Properties predicted by machine learning for real and hypothetical materials (not simulated directly).

Crystal; Functional; Remark; Formation energy [eV/atom]
glassy SiTaMgOxNy (Si:Ta:Mg = 90:8:2, O:N = 60:40); ML-r²SCAN; a learned potential made the glass; -2.06